Estimates for ideal, clean interfaces

{"compound": "Hf3Ge(100) on cobalt monogermanide (110)", "method": "ML-estimated r2SCAN+rVV10", "work of separation [J/m²]": 4.1}
{"compound": "Pm-3m HfIr3(111) on Pm-3m NbIr3(110)", "method": "ML-estimated r2SCAN+rVV10", "work of separation [J/m²]": 5.1}
{"compound": "tin dioxide (101) (rutile structure) with a hafnium(0001) overlayer", "method": "ML-estimated r2SCAN+rVV10", "remark": "this method failed a lab check: a work of adhesion's change between two substrates", "work of separation [J/m²]": 6.2}
{"compound": "YbIn(100) on diniobium carbide (011)", "method": "ML-estimated r2SCAN+rVV10", "work of separation [J/m²]": 2.4}
{"compound": "Co2FeAl(111) on Rb2PtS2(011)", "method": "ML-estimated r2SCAN+rVV10", "remark": "this method failed a lab check: work of separation", "work of separation [J/m²]": 1.2}
{"compound": "PdGa(110) on trigonal germanium dioxide (10-11)", "method": "ML-estimated r2SCAN+rVV10", "remark": "this method failed a lab check: work of separation", "work of separation [J/m²]": 1.7}
{"compound": "iridium(111) on PrCd(100)", "method": "ML-estimated r2SCAN+rVV10", "work of separation [J/m²]": 4.3}
{"compound": "Pmmn Cu3Sn(100) on P63/mmc Ru(10-11)", "method": "ML-estimated r2SCAN+rVV10", "work of separation [J/m²]": 4.1}